Task: estimate the ML-r2SCAN+rVV10 result for the ordered Mg0.75Cd0.25Sb(0 0 1) surface (P2_1, monoclinic).
Answer: valence band maximum below the vacuum level 4.7 eV